According to ML-r2SCAN, the (10-11) surface of CaAs2O6 (space group P-31m) (from the bulk band edges) has an IP of 8.28 eV.
At the ML-r2SCAN with HSE06 band edges level, diamond(110) covered by Pd₂Ga (remark: this method failed a lab check) shows an n-type Schottky barrier height of 4.09 eV.
According to ML-HSEsol, RbAg₃Li₄Al₈Te₁₆ (space group I4̄, No. 82) has a formation energy of -0.69 eV per atom.
According to ML-r2SCAN+rVV10 with HSE06 band edges, orthorhombic SiS₂(010) with a hexagonal Mg(0001) overlayer (remark: this method failed a lab check) has an n-type Schottky barrier height of 0.70 eV.
According to ML-HSE06, AsPS₅ (space group C2/c, No. 15) has a high-frequency dielectric constant of 4.88.
At the ML-r2SCAN+D4 level, the (103̄) surface plane of PbTe₃ (space group P2₁/m, No. 11) shows a workfunction of 4.61 eV.
According to ML-r2SCAN, Cs3TbSb2O6 (space group P-3m1) (remark: 4f levels left out) has a predicted energy gap of 3.21 eV.
According to ML-r2SCAN, VNiAu₂ (space group Pmmn, No. 59) has a bare plasma frequency ωpl of 3.24 eV.
According to ML-r2SCAN, Ba2Sr2Zn3As3F5 (space group R-3m) has a bulk modulus B of 61 GPa.
At the ML-HSE06 level, the (011) surface plane of Pb₆O₄(AlO₃)(NO₃) (space group Pmmn, No. 59) (from the bulk band edges) shows an IP of 6.11 eV.
At the ML-r2SCAN level, MgCd₃Ag₈Pb₄S₁₆ (space group Pna2₁, No. 33) shows a low-frequency dielectric constant of 11.9.
According to ML-r2SCAN+rVV10, RbCdAuSe2 (space group Cmme) has a me* of 0.37 m_e.
According to ML-r2SCAN, Ti₂MnRh₂InGa₂ (space group C2, No. 5) has a bulk modulus B of 143 GPa.
According to ML-r2SCAN+U, the (01-12) surface of CsYCr2O8 (space group P-3m1) (from the bulk band edges) has an IP of 7.96 eV.
According to ML-QSGW, CdGa₂O₄ (space group Fd3̄m, No. 227) has a predicted energy gap of 5.12 eV.
According to ML-r2SCAN+rVV10, amorphous In59Sn26Hf12Al3 oxide (remark: a learned potential made the glass) has a Young's modulus (Y) of 118 GPa.
At the ML-RPBE level, the (110) surface of AgCoCr4Se8 (space group F-43m) shows an O adsorption energy (RPBE) of 0.74 eV.
At the ML-r2SCAN level, the (111) surface plane of LaMgSn₂ (space group P4/mmm, No. 123) shows an E_surf of 0.60 J m-2.
According to ML-r2SCAN, Al2GeO4 (space group Ama2) has a hole eff. mass of 3.6 m_e.
At the ML-r2SCAN+rVV10 level, the (001) surface plane of AgCd₂AlSe₄ (space group I4̄2m, No. 121) (from the bulk band edges) shows an IP of 5.66 eV.
According to ML-r2SCAN+rVV10, Zn₂InAsSe₂ (space group R3m, No. 160) (temperature: 300) has an isotropic average of the lattice thermal conductivity tensor at 300 K without isotopic disorder (phonon Boltzmann equation, r2SCAN meta-GGA) of 11.0 W/(m·K).
At the ML-r2SCAN+rVV10 level, cubic CoSi₂(111) on an orthorhombic GdAlO₃(100) substrate (remark: this method failed a lab check) shows a work per unit area to separate the interface into two free surfaces of 1.56 J m-2.
According to ML-HSE06, KNa₃Y₄S₈ (space group Pc, No. 7) has a high-frequency dielectric constant of 4.61.
At the ML-r2SCAN level, La₃Ni₂In (space group Pnma, No. 62) shows a bulk modulus B of 50.1 GPa.